- Ca<sub>3</sub>Pd<sub>4</sub>Rh<sub>2</sub> (P3m1, #156): ML-r2SCAN minimum unscreened plasma energy over polarizations 2.3 eV
- BaGdNa<sub>2</sub>O<sub>5</sub> (P4/mmm, #123): ML-r2SCAN+U minimum unscreened plasma energy over polarizations 0.6 eV
- Ti<sub>4</sub>NbZn (C2/m, #12): ML-r2SCAN minimum unscreened plasma energy over polarizations 2.5 eV
- LaZn<sub>2</sub>Co (P4/mmm, #123): ML-r2SCAN+rVV10 minimum unscreened plasma energy over polarizations 2.7 eV